Rough figures, taken from calculations and perturbed at random.

The approximate r2SCAN+rVV10 with HSE06 band edges value of the conduction-band edge of Mo0.25W0.75Te2 above that of SnS for a bilayer with W0.75Mo0.25Te2 on top of SnS is -0.28 eV.
In this work, the conduction-band edge of PtTeSe above that of Mo0.25W0.75S2 for a bilayer with PtTeSe on top of W0.75Mo0.25S2 at the approximate r2SCAN+rVV10 with HSE06 band edges level is -0.6 eV.
Turning to Ca(OH)2 on WTeSe, the approximate r2SCAN+rVV10 with HSE06 band edges conduction-band edge of Ca(OH)2 above that of WTeSe amounts to 3.14 eV.
Result for a bilayer with ZrNI on top of BiTeI, approximate r2SCAN+rVV10 with HSE06 band edges level, conduction-band edge of ZrNI above that of BiTeI: 0.96 eV.
For reference, the approximate r2SCAN+rVV10 with HSE06 band edges conduction-band edge of WTeSe above that of MoTeSe for a bilayer with WTeSe on top of MoTeSe is 0.6 eV.
The approximate r2SCAN+rVV10 with HSE06 band edges functional places the conduction-band edge of InSe above that of SnS2 for a bilayer with InSe on top of SnS2 at about 1.00 eV.
Approximate r2SCAN+rVV10 with HSE06 band edges conduction-band edge of ZrSSe above that of HfSe2 for a bilayer with ZrSSe on top of HfSe2: about -0.39 eV.
